# Output of a DFT surrogate for real and hypothetical materials

* K3LaY2Se6 in C2/m, at 300 K: ML-r2SCAN+rVV10 isotopically pure lattice thermal conductivity 3.1 W/(m K)
* Rb3Ce2PuSe6 in C2/m: ML-HSE06 with spin-orbit coupling where it matters, over all directions electron effective mass 22 m_e
* HfTiMnRu in F-43m: ML-r²SCAN plasma frequency 4.8 eV
* U3Sb in Pm-3m, (100) surface: ML-r²SCAN surface energy 1.4 J/m2
* silicon scandium tantalum titanium oxide glass (Sc/(Si+Sc+Ta+Ti) = 0.21, Ta/(Si+Sc+Ta+Ti) = 0.2, Ti/(Si+Sc+Ta+Ti) = 0.13): ML-r²SCAN (remark: a learned potential made the glass) formation energy -3.1 eV/atom
* Ti5Ge3 on Si(001), with segregated Hf: ML-r2SCAN with HSE06 band edges (remark: this method failed a lab check) electron barrier 0.3 eV
* crystalline PtWN2/Al2O3 interface, with 4.5 interfacial O atoms per nm²: ML-r²SCAN (remark: a learned potential made the glass; this method failed a lab check) effective work function 5.4 eV
* InRh12Sb10Se13 in P3: ML-r2SCAN+rVV10 shear modulus 73 GPa
* InxAl1−xAs (x = 0.75)/In0.25Al0.75As0.5Sb0.5 heterojunction, pseudomorphic on MgSe(110): ML-HSE06 + spin-orbit coupling (remark: this method failed a lab check) hole barrier from the first layer into the second -0.2 eV
* KSnNpBr6 in P-31c, #163: ML-HSE06 estimated band gap 3.5 eV
* La4Si7 in C2/m, #12, La–Si antisite pair, charge: 0: ML-r²SCAN energy to exchange two nearby atoms 3.7 eV
* amorphous Al49Si34La17 oxynitride with 60% N: ML-r2SCAN+rVV10 (remark: a learned potential made the glass) formation energy -2.1 eV/atom